ML-r²SCAN with spin–orbit coupling predicts that BaGa₂GeTe₆ (P1) has a spin splitting of the valence band of 25.60 meV.

ML-r²SCAN with spin–orbit coupling gives AgCdF₃ (P6₃22) a spin splitting of the valence band of 9.09 meV.

ML-r²SCAN with spin–orbit coupling gives C₆H₆CdN₁₀O₂Te (P1̄) a spin splitting of the valence band of 0.00 meV.

ML-r²SCAN with spin–orbit coupling gives Rb₃KTl₄Cl₈ (R3̄m) a spin splitting of the valence band of 0.00 meV.